Nb5Ge3B (space group R-3m) by ML-DFT-r2SCAN -> rigidity modulus 115 GPa
Cs3KRb16Cu4Sb8 (space group R-3m) by ML-r2SCAN+rVV10 -> effective mass of a hole (m*_h) 3.19 m_0
TaNi6Sb5 (space group Cmmm) by ML-DFT-r2SCAN -> ω_p 3.82 eV
SrMg16Al12 (space group I-43m) by ML-DFT-r2SCAN -> K_0 52 GPa
Li2AlBS4 (space group I-4) by an ML model of an optimally tuned hybrid with spin-orbit coupling -> estimated energy gap 4.88 eV
CePd2Se3 (space group P4222), (001) face by ML-DFT-r2SCAN -> surface energy σ 0.58 J m⁻²
CaAs2O6 (space group P-31m) by ML-evGW0 -> estimated energy gap 7.05 eV
In3HfF7 (space group Cm), (101) face, from the bulk band edges by ML-DFT-HSE06 -> ionization potential 5.67 eV
melt-quenched amorphous 28.2Ga2O3-55.1SnO2-16.7GeO2 (mol%) by ML-r2SCAN+rVV10 (remark: a learned potential made the glass) -> density ρ 5.83 g/cm³
La2Pd4In3 (space group Cmce), (111) face by ML-DFT-r2SCAN -> work function φ 3.43 eV
YSc2In9Ni24 (space group P-4m2) by ML-DFT-r2SCAN -> ω_p 2.67 eV
TeO3 (space group P-1) by ML-r2SCAN+U -> formation enthalpy -0.95 eV atom⁻¹
YMg2ScPd28 (space group I4mm) by ML-DFT-r2SCAN -> estimated energy gap 0.00 eV
CoSn2Si2 (space group Pmmn) by ML-DFT-r2SCAN -> K_0 92 GPa
Cmcm ZrSi2(010)/P63mc AlN(0001)A Schottky contact, lattice match 3 by ML-r2SCAN+rVV10 with HSE06 band edges (remark: this method failed a lab check) -> Φ_Bn 2.55 eV
2L-MnPS3 by ML-r2SCAN+rVV10 (remark: this method failed a lab check) -> separation energy per unit area 0.247 J m⁻²
LaV2Co2B (space group Cmm2) by ML-DFT-r2SCAN -> ω_p 1.94 eV
RuAl(110) coating on Ti-terminated Ti2AlN(0001) (211 MAX type) by ML-r2SCAN+rVV10 (remark: this method failed a lab check) -> interface separation energy 5.35 J m⁻²
KGaTi2O6 (space group C2/c), (110) face by ML-DFT-r2SCAN -> surface energy σ 0.60 J m⁻²
Ti6Mn8Be15 (space group C2) by ML-DFT-r2SCAN -> rigidity modulus 104 GPa
Ti4O5 (space group I4/m), neutral missing Ti atom, Ti-rich by ML-DFT-r2SCAN -> formation energy E_f 1.07 eV
Cu (space group Fm-3m), Mn as a dilute alloying solute by ML-DFT-r2SCAN -> ΔH_sol (elemental solute reference) 0.16 eV
1L GaTe/graphite by ML-r2SCAN+rVV10 -> unrelaxed work of separation W_sep 0.26 J m⁻²
HfCu4Ag (space group P3m1) by ML-DFT-r2SCAN -> K_0 152 GPa
YC2/F-terminated diamond(111) interface by ML-r2SCAN with HSE06 band edges (remark: this method failed a lab check) -> Φ_Bn 0.67 eV
SrZn3O4 (space group Cm), Ga replacing Zn by ML-DD-RSH-CAM (remark: further charges may be stable) -> ε(1+/0) − E_v 4.16 eV
CuAl2/Si(001) interface, with Zn segregation by ML-DFT-r2SCAN -> interfacial energy γ 0.98 J m⁻²
Sn(100) on Ti2N(110) (anti-rutile structure) by ML-r2SCAN+rVV10 (remark: this method failed a lab check) -> interface separation energy 2.71 J m⁻²
BaMgSn2Se4 (space group P2/m), missing Se atom by ML-DFT-HSE06 (remark: further charges may be stable) -> ε(1+/0) − E_v 0.67 eV
FeB4/InAlP2(001) interface by ML-DFT-r2SCAN -> interfacial energy γ 1.72 J m⁻²
P63mc GaN(0001)A on C2/m TaTe2(20-1) by ML-r2SCAN+rVV10 (remark: this method failed a lab check) -> work of separation per unit area 1.09 J m⁻²
Fm-3m BaO(100) deposited on P4mm BaTiO3(110) by ML-r2SCAN+rVV10 with HSE06 band edges -> valence band offset ΔE_v (positive if lower in BaTiO3) 1.73 eV